* Ba4Hf3TiO12 in P-1: ML-DFT-r2SCAN vibrational free energy (600 K) -89 meV/atom
* CsKSH in P3m1: ML-r²SCAN+rVV10 vibrational free energy (600 K) -159 meV/atom
* TiTe(Se2Te7)(SeTe4) in P-1: ML-r²SCAN+rVV10 vibrational free energy (600 K) -239 meV/atom
* NiCr(TeO3)2 in C2: ML-r²SCAN+U vibrational free energy (600 K) -59 meV/atom
* Ba5Al2P6 in Pm: ML-DFT-r2SCAN vibrational free energy (600 K) -162 meV/atom
* Ba3CaAl2O9 in P-3m1: ML-DFT-r2SCAN vibrational free energy (600 K) -77 meV/atom
* CsCdAgS2 in Pcca: ML-r²SCAN+rVV10 vibrational free energy (600 K) -224 meV/atom
* SrZnGe3 in I4mm: ML-DFT-r2SCAN vibrational free energy (600 K) -199 meV/atom